Approximate values: calculated results with some random noise added.

This section concerns the Mg-for-Ga or Mg-for-In substitution at the heterointerface of In0.5Ga0.5As on (001)-oriented InP (1.43×10¹⁴ per cm²), whose E(dopant in In0.5Ga0.5As) − E(dopant in InP) in approximate DFT (r2SCAN) is -0.2 eV.
Approximate hybrid DFT (HSE06) predicts the solute partitioning energy from silicon into Si0.5Ge0.5 for the Si0.5Ge0.5/Si(111) heterojunction with Ga on an interfacial Ge or Si site (1.95×10¹⁴ per cm²) (remark: the alloy is an ordered stand-in) to be -0.2 eV.
Note on the Al-for-Ga or Al-for-In substitution at the heterointerface of In0.25Ga0.75N on (0001)-oriented GaN (2.85×10¹⁴ per cm²): E(dopant in In0.25Ga0.75N) − E(dopant in GaN) with approximate DFT (r2SCAN) is 0.0 eV.
The entry for Li_i at the Si0.5Ge0.5/Si(111) heterointerface (1.95×10¹⁴ per cm²) (remark: the alloy is an ordered stand-in) records the approximate DFT (r2SCAN) solute partitioning energy from silicon into Si0.5Ge0.5 as 0.01 eV.
Approximate DFT (r2SCAN) E(dopant in AlAs) − E(dopant in GaAs) for the Be-for-Al or Be-for-Ga substitution at the heterointerface of AlAs on (001)-oriented GaAs (1.56×10¹⁴ per cm²): 0.48 eV.
Turning to Be in place of Al, Ga or In at the interface of In0.5Al0.5P on In0.5Ga0.5P(001) (1.55×10¹⁴ per cm²), the approximate hybrid DFT (HSE06) E(dopant in In0.5Al0.5P) − E(dopant in In0.5Ga0.5P) amounts to 0.26 eV.
The value we adopt for the approximate hybrid DFT (HSE06) E(dopant in In0.25Ga0.75As) − E(dopant in GaAs) of Te in place of As at the interface of In0.25Ga0.75As on GaAs(001) (1.56×10¹⁴ per cm²) is -0.1 eV.
For the solute partitioning energy from silicon into GaP for H_i at the GaP/Si(001) heterointerface (1.69×10¹⁴ per cm²), the approximate hybrid DFT (HSE06) value is about 0.30 eV.
Method: approximate hybrid DFT (HSE06); property: E(dopant in In0.5Al0.5P) − E(dopant in In0.5Ga0.5P); structure: S in place of P at the interface of In0.5Al0.5P on In0.5Ga0.5P(001) (1.55×10¹⁴ per cm²); value: 0.10 eV.
Estimated solute partitioning energy from silicon into Si0.5Ge0.5 for O_i at the Si0.5Ge0.5/Si(001) heterointerface (1.69×10¹⁴ per cm²) (remark: the alloy is an ordered stand-in) (approximate hybrid DFT (HSE06)): about -0.11 eV.
